Estimated by a model fitted to DFT

estimated r2SCAN predicts that interstitial tungsten diffusion in HfO2 (space group P21/c) (monoclinic, charge +6) has a migration barrier of 2.54 eV.

ML-HSE06 gives a nearest-neighbor pair of Se replacing a C atom and Ga at a Si site in 4H-SiC a binding energy of the complex formed via Ga_Si(-1) + Se_C(+1) → Ga_Si–Se_C(0) of 0.93 eV.